# Approximate values from a learned model for real and hypothetical materials

## Mg2SrN2 (P-3m1), (10-11) surface
ML-r2SCAN results
ionization potential: 2.9 eV

## half-Heusler yttrium platinum antimonide, vacancy on the antimony sublattice
ML-HSE06 results
remark: further charges may be stable
(+1/0) defect level above the top of the valence band: 0.2 eV

## Ru4MnSc2Ba (R-3m), (01-18) surface
ML-r2SCAN results
specific surface energy: 1.2 J m-2

## BaAsSe3 (P2_1/c), selenium-site fluorine
ML-HSE06 results
remark: further charges may be stable
(+1/0) defect level above the top of the valence band: 1.0 eV

## CrTi electrode on a-ZrO2
ML-r2SCAN results
remark: a learned potential made the glass
work of adhesion W_ad for rigid separation: 4.2 J m-2

## amorphous Sn35In28Ga27Si10 oxide
ML-r2SCAN results
remark: a learned potential made the glass
dielectric constant κ (static): 13

## GaNaTeS (I2_12_12_1), sulfur-on-gallium antisite defect
ML-DD-RSH-CAM results
remark: further charges may be stable
(0/-1) defect level above the top of the valence band: 1.4 eV

## B1 magnesium oxide (100)/ζ-Fe2N-type ditungsten carbide (010)
ML-r²SCAN+rVV10 results
remark: this method failed a lab check
ideal work of separation (W_sep): 2.0 J m-2

## TaSe (P-6m2)
ML-r2SCAN results
bulk modulus: 167 GPa

## film of face-centered cubic rhodium(100) on monoclinic Ag2SiS3(001)
ML-r²SCAN+rVV10 with HSE06 band edges results
remark: this method failed a lab check
electron barrier height: 1.1 eV

## dimolybdenum nitride/zinc telluride (001) Schottky contact
ML-r²SCAN with HSE06 band edges results
remark: this method failed a lab check
electron barrier height: 1.4 eV

## Pt2Pd2SnZn2Th (R3m)
ML-r2SCAN results
plasma energy: 4.8 eV